Machine-learning estimates, not calculations

Mo(110) on SnO2-ended BaSnO3(001) (cubic perovskite structure); surrogate r2SCAN+rVV10 (remark: this method failed a lab check: a work of adhesion's change between two substrates); W_sep: 2.49 J/m2
cubic LaN(100) with a hexagonal Hf5Ge3(10-10) overlayer; surrogate r2SCAN+rVV10 (remark: this method failed a lab check: work of separation); W_sep: 2.73 J/m2
cubic BaZrO3(100) with a cubic GeTe(111) overlayer; surrogate r2SCAN+rVV10; W_sep: 0.74 J/m2
WC-type ZrTe(10-10) with a cubic ScPd3(100) overlayer; surrogate r2SCAN+rVV10; W_sep: 1.86 J/m2
bcc W(111) with a cubic PrB6(111) overlayer; surrogate r2SCAN+rVV10; W_sep: 3.24 J/m2
interface between Au(111) and Y2SiO5(001); surrogate r2SCAN+rVV10 (remark: this method failed a lab check: a work of adhesion's change between two substrates); W_sep: 0.78 J/m2
tetragonal SrS2(001) with a tetragonal AlInAs2(100) [zincblende (110)] overlayer; surrogate r2SCAN+rVV10; W_sep: 1.44 J/m2
P4/nmm CaHCl(001) on Cmc21 Bi2GeO5(100); surrogate r2SCAN+rVV10; W_sep: 0.57 J/m2